Estimates for ideal, clean interfaces

Within ML-predicted r2SCAN+rVV10, GdAlO₃ (110) deposited on cubic C (111) is found to have a W_sep of 1.25 J m-2. K₂PtS₂ (001) deposited on Ba₄As₂O (001) was studied in ML-predicted r2SCAN+rVV10, where its W_sep equals 0.66 J m-2. ThNiSn (110) deposited on RuSb₂ (101) was studied in ML-predicted r2SCAN+rVV10, where its W_sep equals 2.23 J m-2. Pm-3m VRh3(100) on Pnma IrSi(011) was studied in ML-predicted r2SCAN+rVV10, where its W_sep equals 4.23 J m-2. Within ML-predicted r2SCAN+rVV10, NbAs (101) deposited on Tl₂PtCl₆ (111) (remark: this method failed a lab check: work of separation) is found to have a W_sep of 1.07 J m-2. Within ML-predicted r2SCAN+rVV10, Zr (0001) deposited on ZrSi₂ (010) is found to have a W_sep of 4.51 J m-2. Zn (0001) deposited on CsCuO (110) was studied in ML-predicted r2SCAN+rVV10 (remark: this method failed a lab check: work of separation), where its W_sep equals 0.34 J m-2. Be (0001) deposited on Fe₄N (100) was studied in ML-predicted r2SCAN+rVV10, where its W_sep equals 4.25 J m-2. the Pd (001)–Sr-terminated SrMoO₃ (001) interface was studied in ML-predicted r2SCAN+rVV10 (remark: this method has passed no lab check, and failed one on pairs that react), where its W_sep equals 1.72 J m-2. Hf₂S (0001) deposited on CoGa (111) was studied in ML-predicted r2SCAN+rVV10, where its W_sep equals 4.85 J m-2. SrAg₅ (0001) deposited on Re (101̄1) was studied in ML-predicted r2SCAN+rVV10, where its W_sep equals 3.06 J m-2. Within ML-predicted r2SCAN+rVV10, CoAl (110) deposited on BaSiF₆ (112̄0) (remark: this method failed a lab check: work of separation) is found to have a W_sep of 0.39 J m-2.